| Crystal | Symmetry | Case | Method | Remark | Result |
|---|---|---|---|---|---|
| amorphous aluminum-arsenic-antimony-selenium (10 at.% Al, 31 at.% As, 22 at.% Sb and 37 at.% Se) | - | - | ML-r2SCAN+rVV10 | a learned potential made the glass | gravimetric density 4.89 g/cc |
| a-Nb$_{21.5}$Sr$_{8.6}$Y$_3$O$_{66.9}$ | - | - | ML-r2SCAN+rVV10 | a learned potential made the glass | gravimetric density 4.63 g/cc |
| In$_5$MoRu$_2$ | I4/mmm | - | ML-DFT (r2SCAN) | - | elastic shear modulus 59 GPa |
| Na2Au3Ga5 | Ibam | - | ML-DFT (r2SCAN) | - | predicted E$_{gap}$ 0.00 eV |
| Ba$_5$GeAs$_4$P$_2$ | I$\bar{4}$3m | - | ML-DD-RSH-CAM with spin-orbit coupling | - | predicted E$_{gap}$ 1.24 eV |
| a-Al$_{17.7}$Ba$_{11.6}$Hf$_{10.8}$O$_{59.8}$ | - | - | ML-r2SCAN+rVV10 | a learned potential made the glass | modulus of elasticity in tension 82 GPa |
| amorphous Co72Hf22Zr6 | - | - | ML-DFT (r2SCAN) | a learned potential made the glass; the modulus is about 15% above a fully relaxed glass's | modulus of elasticity in tension 134 GPa |
| P-3m1 MgI2(0001) on Fd-3m La2Hf2O7(110) | - | - | ML-r2SCAN+rVV10 | this method failed a lab check | work of interfacial separation 0.22 J/m^2 |
| Fr$_4$Zn$_4$Si$_3$As$_6$P$_2$ | R$\bar{3}$m | (10$\bar{1}$1) face | ML-DFT (r2SCAN) | - | E$_{surf}$ 0.32 J/m^2 |
| cubic ScNiSb (100)/cubic GeTe (100) | - | - | ML-r2SCAN+rVV10 | this method failed a lab check | work of interfacial separation 1.60 J/m^2 |
| fluorite CaF$_2$ (111)/hexagonal Mg (10$\bar{1}$0) | - | - | ML-r2SCAN+rVV10 | this method failed a lab check | work of interfacial separation 0.57 J/m^2 |
| YAl$_x$Lu$_{1-x}$O$_3$ (x = 0.25)/PbTiO$_3$ heterostructure, coherently strained to (001)-oriented AgNbO$_3$ | - | - | an ML model of a dielectric-dependent hybrid + SOC | this method failed a lab check | valence band discontinuity ΔE$_v$ (positive if higher in YAl$_{0.25}$Lu$_{0.75}$O$_3$) -0.70 eV |